None of the values below was calculated or measured; each is a machine-learned estimate of what the named method would yield. Some random noise has been added.

Turning to a layer of Ir(001) on a substrate of rutile-type IrO2(101) with a sheet density of 1.2e15 H atoms per cm² sandwiched between them (remark: this method has passed no lab check, and failed one on pairs that react), the surrogate r2SCAN+rVV10 relaxed work of separation (impurity left on the energetically preferred surface) amounts to 1.7 J/m2.
The table lists the surrogate r2SCAN interfacial segregation energy for a substitutional Sn atom located at the Si(001)/Hf5Ge3 boundary (remark: an idealized interface) as -0.61 eV.
When the Rh(111)/baddeleyite-type ZrO2(-111) junction incorporating 9.8 Cl atoms per square nanometre (remark: this method failed a lab check: a work of adhesion's change between two substrates) is treated with surrogate r2SCAN+rVV10, the work of separation (relaxed separated slabs minus the joined interface, per unit area, with the impurity on its preferred side) is about 0.52 J/m2.
Surrogate r2SCAN+rVV10 predicts the relaxed separation energy per unit area for Sn(100)/TaN(10-11) (ε-TaN structure) with Mg at a coverage of 1.08 ML between film and substrate (remark: this method has passed no lab check, and failed one on pairs that react) to be about 1.8 J/m².
The short answer is that the surrogate r2SCAN interfacial segregation energy for one Ni atom in an interstitial position at the interface that SiGe(001) forms with Ru (remark: an idealized interface) is about -1.7 eV.
If surrogate HSE06 is used for a defect pair in litharge-type SnO with Cu substituting for Sn next to S substituting for O (remark: all defects neutral), the resulting defect-defect binding energy is 0.4 eV.
What does surrogate r2SCAN give for the relaxed separation work (lower of the values for leaving the impurity on the film or on the substrate) of Ti-ended 211 MAX-type Ti2AlC(0001) covered first with 0.56 ML of Cl and then with Ag(111) (remark: not checked against measurements)? 0.1 J/m².
